Surrogate-model predictions

[ML-predicted r²SCAN+rVV10] P63/mmc Na3P(10-10) on P312 SrGeTeO6(0001): work of separation (WoS) = 1.3 J/m^2
[ML-predicted r²SCAN+rVV10] Re(0001) (P63/mmc)/Au2O3(010) (Fdd2) junction (remark: this method failed a lab check: work of separation): work of separation (WoS) = 5.18 J/m^2
[ML-predicted r²SCAN+rVV10] PdGa(110) (P213)/V2C(010) (Pbcn) junction: work of separation (WoS) = 3.57 J/m^2
[ML-predicted r²SCAN+rVV10] CoO(100) (Fm-3m)/Cs2O(10-14) (R-3m) junction: work of separation (WoS) = 0.78 J/m^2
[ML-predicted r²SCAN+rVV10] Zr3Al3C5(0001) (P63/mmc)/MoP(0001) (P-6m2) junction: work of separation (WoS) = 5.26 J/m^2
[ML-predicted r²SCAN+rVV10] Pt2B(0001) (P63/mmc)/HoNiSb(110) (F-43m) junction (remark: this method failed a lab check: work of separation): work of separation (WoS) = 2.93 J/m^2
[ML-predicted r²SCAN+rVV10] Bi2Ir2O7(111) (Fd-3m)/Pd2Si(10-10) (P-62m) junction: work of separation (WoS) = 2.46 J/m^2
[ML-predicted r²SCAN+rVV10] TiAl3(001) (I4/mmm)/NaCl(100) (Fm-3m) junction (remark: this method failed a lab check: work of separation): work of separation (WoS) = 0.8 J/m^2
[ML-predicted r²SCAN+rVV10] Pm-3m YPt3(100) on Im-3m Ta(111): work of separation (WoS) = 5.79 J/m^2
[ML-predicted r²SCAN+rVV10] SrF2(110) (Fm-3m)/TlInSe2(211) (I4/mcm) junction: work of separation (WoS) = 0.41 J/m^2
[ML-predicted r²SCAN+rVV10] GaF3(0001) (R-3c)/CaMg2Sb2(0001) (P-3m1) junction: work of separation (WoS) = 2.22 J/m^2
[ML-predicted r²SCAN+rVV10] Ti2O(01-11) (P-3m1)/TiSi2(111) (Fddd) junction: work of separation (WoS) = 2.78 J/m^2